Surrogate-model predictions

* cubic K$_2$Se(110) on a cubic ZnS(110) substrate: ML-estimated r2SCAN+rVV10 interfacial work of separation 0.67 J/m^2
* cubic Laves phase MgCu$_2$(100) on a rhombohedral NaTlO$_2$(10-14) substrate: ML-estimated r2SCAN+rVV10 (remark: this method failed a lab check: work of separation) interfacial work of separation 1.86 J/m^2
* cubic SiGe(110) on an orthorhombic Ag$_2$SiO$_3$(001) substrate: ML-estimated r2SCAN+rVV10 interfacial work of separation 2.23 J/m^2
* P63/mmc Re(10-10) on R-3m KNdS2(10-14): ML-estimated r2SCAN+rVV10 (remark: this method failed a lab check: work of separation) interfacial work of separation 1.66 J/m^2